Q: What does ML-r2SCAN+rVV10 and r2SCAN give for Ba6Mg6Ti3Te12S8 in R3?
A: The Fröhlich polaron constant α of conduction electrons is 3.0.